ML estimates:

ML-r²SCAN, from the Fermi surface run on rhodium gallium antimonide (Rh₄Ga₃Sb) (space group Pmm2) finished: mean plasma frequency = 4.51 eV